Estimates for ideal, clean interfaces

compound & theory & work of separation W$_{sep}$ [J m⁻²] \\
\hline
Pm-3m KMgF3(100) on I-42m Cu2CdSiTe4(001) & surrogate r2SCAN+rVV10 & 0.26 \\